Y₃Si₆P₁₁ in P4bm, #100 / ML-r²SCAN / longitudinal piezoelectric e constant maximised over direction 0.72 C m⁻²
Ag₂Nb₂S₇ in P3₁21, #152 / ML-r2SCAN+rVV10 and r2SCAN / longitudinal piezoelectric e constant maximised over direction 0.11 C m⁻²